Formula & Symmetry & Method & Shear modulus [GPa] \\
\hline
Cu6Sr13S2O9 & I4mm & ML-r2SCAN+rVV10 & 38.7 \\
Ba-Ta-Cu compound Ba14Ta3Cu50 & C2/c & ML-r2SCAN meta-GGA & 19.8 \\
Tm2K2B2TeO10 & P-1 & ML-r2SCAN meta-GGA & 46.8 \\
La-Mn-Al compound La2MnAl3 & R-3m & ML-r2SCAN meta-GGA & 45.6 \\